Ga$_{4}$Sn$_{5}$S [I4/mmm, #139] by ML-r²SCAN => real permittivity ε′ at 633 nm -28
Zr$_{4}$GeC$_{3}$ [P6$_{3}$/mmc, #194] by ML-r²SCAN => real permittivity ε′ at 633 nm 2
Rh$_{4}$Ti [I4/m, #87] by ML-r²SCAN => real permittivity ε′ at 633 nm -17
Sc5CoZn4 [P4/mmm] by ML-r²SCAN => real permittivity ε′ at 633 nm 3
Ir$_{9}$Zr$_{2}$Lu [P4/mmm, #123] by ML-r²SCAN => real permittivity ε′ at 633 nm -4
Ba2RhNi3Ga4 [P-4m2] by ML-r²SCAN => real permittivity ε′ at 633 nm -7
Nb$_{3}$Cu$_{2}$Sb$_{2}$P$_{4}$Pt [Pnma, #62] by ML-r²SCAN => real permittivity ε′ at 633 nm 10
CdMoAs$_{2}$ [P6$_{3}$/mmc, #194] by ML-r²SCAN => real permittivity ε′ at 633 nm 13
Au$_{12}$Sn$_{3}$Hf$_{4}$O$_{2}$ [P-62m, #189] by ML-r²SCAN => real permittivity ε′ at 633 nm -5
Al4Pd3 [R-3] by ML-r²SCAN => real permittivity ε′ at 633 nm 1
W$_{2}$Ti$_{3}$ [P4/nmm, #129] by ML-r²SCAN => real permittivity ε′ at 633 nm -2
Zr$_{3}$P [Cmcm, #63] by ML-r²SCAN => real permittivity ε′ at 633 nm 0
AuPd$_{4}$Ba$_{2}$Si$_{3}$ [P-4m2, #115] by ML-r²SCAN => real permittivity ε′ at 633 nm -6
Pd$_{2}$LaSr [P4/mmm, #123] by ML-r²SCAN => real permittivity ε′ at 633 nm -1
Zn$_{4}$Pd$_{2}$AgCa [R-3m, #166] by ML-r²SCAN => real permittivity ε′ at 633 nm -15
TiAlHf$_{3}$As [P-3m1, #164] by ML-r²SCAN => real permittivity ε′ at 633 nm 3